Properties predicted by machine learning for materials that may not exist (not simulated directly).

Crystal  Space group  Method  Result
ZnMo(PO$_4$)$_2$  P2$_1$/c, #14  ML-HSE06  electronic part of the relative permittivity (ε$_{el}$) 3.27
Na$_4$CaSi$_2$Se$_6$  C2, #5  ML-r2SCAN  optical dielectric constant calculated with r2SCAN 4.50
BeGeN$_2$  I$\bar{4}$2d, #122  ML-HSE06, on the structure from r²SCAN+rVV10  high-frequency dielectric constant (HSE06) 4.85
AlInGaSb3  Imm2  ML-r2SCAN  optical dielectric constant calculated with r2SCAN 13.4
Na3C3S2O4  P-31m  ML-r²SCAN and r²SCAN+rVV10  electronic part of the relative permittivity (ε$_{el}$) 2.90
Y$_6$TeO$_{12}$  R$\bar{3}$, #148  ML-r2SCAN  electronic part of the relative permittivity (ε$_{el}$) 3.87
Li$_3$BiS$_3$  R$\bar{3}$, #148  ML-r2SCAN  electronic part of the relative permittivity (ε$_{el}$) 5.89
HfZrSnO6  P42/nmc  ML-HSE06  electronic part of the relative permittivity (ε$_{el}$) 4.19
Ca$_3$CuGe$_3$PtO$_{12}$  P1, #1  ML-r2SCAN  electronic part of the relative permittivity (ε$_{el}$) 4.10
SrW$_3$O$_{10}$  Pccn, #56  ML-HSE06, on the structure from r²SCANh  high-frequency dielectric constant (HSE06) 4.25
UZr$_2$S$_6$  P$\bar{3}$1m, #162  ML-HSE06  electronic part of the relative permittivity (ε$_{el}$) 7.27
LaPS  Pnma  ML-r2SCAN  optical dielectric constant calculated with r2SCAN 9.3
FrZnBr3  Pm-3m  ML-r2SCAN  optical dielectric constant calculated with r2SCAN 4.25
ZrTa$_2$O$_6$(O$_2$)  P$\bar{1}$, #2  ML-r2SCAN  optical dielectric constant calculated with r2SCAN 4.57
BaGe$_2$F$_6$  P$\bar{3}$1m, #162  ML-r²SCAN+U and HSE06  electronic part of the relative permittivity (ε$_{el}$) 2.46
MgZn$_2$Si$_3$As$_6$  I$\bar{4}$2d, #122  ML-r2SCAN  optical dielectric constant calculated with r2SCAN 10.3
Sr$_6$LuCr(GaO$_3$)$_6$  R$\bar{3}$, #148  ML-HSE06  electronic part of the relative permittivity (ε$_{el}$) 3.36
TlCr$_3$O$_8$  C2/m, #12  ML-HSE06  electronic part of the relative permittivity (ε$_{el}$) 4.19
Sc$_2$YWO$_3$N$_3$  P2$_1$, #4  ML-HSE06, on the structure from r²SCAN  high-frequency dielectric constant (HSE06) 5.97
Cs$_3$NbO$_4$  C2/m, #12  ML-r2SCAN  optical dielectric constant calculated with r2SCAN 2.89
Ag$_2$Al$_2$GeS$_6$  C2/m, #12  ML-HSE06  electronic part of the relative permittivity (ε$_{el}$) 5.73
Na2HgGeTe4  I-4  ML-r2SCAN  electronic part of the relative permittivity (ε$_{el}$) 7.23
Bi$_2$ThO$_5$  C2/m, #12  ML-HSE06  electronic part of the relative permittivity (ε$_{el}$) 4.96
Ca$_2$GeSe$_4$  P6$_3$/mcm, #193  ML-r2SCAN  optical dielectric constant calculated with r2SCAN 5.18
Na3Li2SrNbNiAs4  P1  ML-r2SCAN  optical dielectric constant calculated with r2SCAN 10.4
Ag$_2$CdSnTe$_4$  I$\bar{4}$2m, #121  ML-HSE06  electronic part of the relative permittivity (ε$_{el}$) 9.7
trigonal barium nickel oxide (BaNiO2)  P3_121, #152  ML-HSE06  electronic part of the relative permittivity (ε$_{el}$) 4.19
Na$_2$MoF$_6$  P$\bar{3}$1m, #162  ML-HSE06  electronic part of the relative permittivity (ε$_{el}$) 2.06
HfTiMoO$_7$  Cmcm, #63  ML-HSE06  electronic part of the relative permittivity (ε$_{el}$) 4.33
KNa$_2$Mg$_2$Sc$_3$P$_2$O$_{13}$  P$\bar{3}$m1, #164  ML-r2SCAN  electronic part of the relative permittivity (ε$_{el}$) 3.08
Zn6Te5S  Cm  ML-r2SCAN  optical dielectric constant calculated with r2SCAN 7.48
CaHgF$_4$  P4/mmm, #123  ML-r2SCAN  optical dielectric constant calculated with r2SCAN 2.69